Every entry in this file is a machine-learned estimate of what the listed functional would return, not a calculated or measured result. Some random noise has been added.

Result for a barium–nickel defect pair (Ba_Zn–Ni_i) in zincblende zinc(II) selenide, ML-estimated HSE06 level, binding energy (positive if they attract) (between neutral defects): about 0.9 eV.
The binding energy (drop in energy from two distant neutral defects to one neutral pair) obtained with ML-estimated HSE06 for the N adatom next to one P atom in place of a host S atom in 1L MoS₂ is 2.0 eV.
In ML-estimated HSE06, the binding energy of the complex (isolated defects minus complex) for neutral defects associated with the hafnium-hydrogen pair (Hf_i–H_O) in θ-alumina is 1.63 eV.
In the case of the silver-chlorine pair (Ag_{i}–Cl_{i}) in theta-aluminum(III) oxide, the binding energy (positive if they attract) (between neutral defects) from ML-estimated HSE06 is about 4.6 eV.
System: Li at an interstitial site complexed with an O atom occupying a S lattice site in tungstenite (tungsten disulfide) (No. 194); functional: ML-estimated HSE06; binding energy E_b (positive means attraction) for neutral defects: 0.8 eV.
Question: For Nb on Si's site next to interstitial vanadium in α-quartz SiO2 (P3221), what is the binding energy (positive if they attract) (between neutral defects) in ML-estimated HSE06? Answer: about 1.4 eV.
The ML-estimated HSE06 prediction for the complex binding energy (energy released on pairing) for neutral pair from neutral constituents of vanadium on Ga's site next to W on Zn's site in InGaZnO4 (P2/m, an ordered alloy) is about 0.2 eV.
In the ML-estimated HSE06 description of a vacancy of Zr next to Si on Zr's site in HfZrO4 (Pc, an ordered alloy), the pairing energy for neutral defects (positive means attraction) is 1.5 eV.
Evaluating the complex binding energy (positive = bound) for neutral defects for a pair made of a vacant Zn site and Pt at an interstitial site in zinc blende ZnS with ML-estimated HSE06 gives about 5.3 eV.
Applied to Mn on Zn's site next to P on Zn's site in wurtzite ZnO (P63mc), ML-estimated HSE06 gives the pair binding energy for neutral defects (energy cost of separating the pair) as about 0.0 eV.
When interstitial Li next to interstitial Na in cubic Y2O3 (Ia-3) is treated with ML-estimated HSE06, the binding energy (positive if they attract) (between neutral defects) is about 0.61 eV.
Result for Ca on Al's site next to Si on O's site in α-Al2O3 (R-3c), ML-estimated HSE06 level, E_bind (neutral defects, energy cost of separating the pair): 1.2 eV.
For a nearest-neighbor Au_i–Va_Si pair in β-silicon nitride (#176), the ML-estimated HSE06 binding energy (neutral defects, positive if bound) is about 4.7 eV.
At the ML-estimated HSE06 level, the E$_{bind}$ (positive means attraction) for neutral pair from neutral constituents for a substitutional S impurity at the Se site paired with a substitutional Fe impurity at the W site in 2H-tungsten(IV) selenide is 0.25 eV.
